{"compound": "Bi5CuS8", "space_group": "C2", "system": "Pb substitutional on Bi, in the growth limit that most favours this defect", "method": "ML-r²SCAN with HSE06 band edges", "remark": "further charges may be stable", "formation energy with the Fermi level at midgap [eV]": 0.2}
{"compound": "KBaP", "space_group": "P-62m", "system": "P monovacancy, in the growth limit that most favours this defect", "method": "ML-r²SCAN+rVV10 with HSE06 band edges", "remark": "further charges may be stable", "formation energy with the Fermi level at midgap [eV]": 0.2}
{"compound": "Ge2SiAs3", "space_group": "C2/m", "system": "Sn substitutional on As, in the growth limit that most favours this defect", "method": "ML-r²SCAN+rVV10 with HSE06 band edges", "remark": "further charges may be stable", "formation energy with the Fermi level at midgap [eV]": 0.7}
{"compound": "Ti3V2O11", "space_group": "C2/c", "system": "Pd on Ti's site, in the growth that favours it most", "method": "ML-r²SCAN with HSE06 band edges", "remark": "further charges may be stable", "formation energy with the Fermi level at midgap [eV]": 0.9}
{"compound": "Rb7NbTe6", "space_group": "Pc", "system": "Te interstitial, in the growth limit that most favours this defect", "method": "ML-r²SCAN with HSE06 band edges", "remark": "further charges may be stable", "formation energy with the Fermi level at midgap [eV]": 0.7}
{"compound": "K2HfTeO6", "space_group": "Fm-3m", "system": "antisite Hf on the K sublattice, in the growth limit that most favours this defect", "method": "ML-r²SCAN with HSE06 band edges", "remark": "further charges may be stable", "formation energy with the Fermi level at midgap [eV]": 3.1}
{"compound": "HgZn3Se4", "space_group": "Pmn2_1", "system": "Ag substitutional on Zn", "method": "an ML model of the study of a defect (r²SCAN+rVV10, against HSE06's band edges, with one trapped carrier's self-interaction removed)", "remark": "further charges may be stable", "defect formation energy at mid-gap under the most favorable growth conditions [eV]": 0.4}
{"compound": "SnSeS", "space_group": "P2_1/c", "system": "antisite Se on the S sublattice, in the growth limit that most favours this defect", "method": "ML-r²SCAN+rVV10 with HSE06 band edges", "remark": "further charges may be stable", "formation energy with the Fermi level at midgap [eV]": -0.1}